{"formula": "HfP₂S₆", "sg": "Fdd2", "case": "substitutional As on the S site (AsS), in the growth that favours it most", "xc": "ML-r²SCAN+rVV10 with HSE06 band edges", "remark": "further charges may be stable", "formation energy for E_F in the middle of the band gap [eV]": 1.61}
{"formula": "MgN₂Si", "sg": "R3̄m", "case": "interstitial Br atom (Brᵢ)", "xc": "an ML model of the study of a defect (r²SCAN, against HSE06's band edges)", "remark": "further charges may be stable", "formation energy of the defect with the Fermi level at mid-gap, under growth conditions that favour it [eV]": 8.67}
{"formula": "Cu₃KS₄W", "sg": "P2", "case": "K on the Cu site (KCu), in the growth that favours it most", "xc": "ML-r²SCAN+rVV10 with HSE06 band edges", "remark": "further charges may be stable", "formation energy for E_F in the middle of the band gap [eV]": 1.64}
{"formula": "Zn3BeS4", "sg": "I-42m", "case": "Mn on Zn's site, in the growth that favours it most", "xc": "ML-r²SCAN with HSE06 band edges", "remark": "further charges may be stable", "formation energy for E_F in the middle of the band gap [eV]": -0.01}
{"formula": "V2Cu6Mo5O29", "sg": "Fmm2", "case": "Al on V's site, in the growth that favours it most", "xc": "ML-r²SCAN with HSE06 band edges", "remark": "further charges may be stable", "formation energy for E_F in the middle of the band gap [eV]": 2.26}
{"formula": "Lu₂O₄", "sg": "C2/m", "case": "interstitial Li atom (Liᵢ)", "xc": "an ML model of the study of a defect (r²SCAN, against HSE06's band edges)", "remark": "further charges may be stable", "formation energy of the defect with the Fermi level at mid-gap, under growth conditions that favour it [eV]": 1.29}
{"formula": "CaLa2O4", "sg": "Fd-3m", "case": "interstitial Br", "xc": "an ML model of the study of a defect (r²SCAN, against HSE06's band edges)", "remark": "further charges may be stable", "formation energy of the defect with the Fermi level at mid-gap, under growth conditions that favour it [eV]": 2.53}
{"formula": "AlN", "sg": "P4₂/mnm", "case": "substitutional As on the N site (AsN), in the growth that favours it most", "xc": "ML-r²SCAN with HSE06 band edges", "remark": "further charges may be stable", "formation energy for E_F in the middle of the band gap [eV]": 3.56}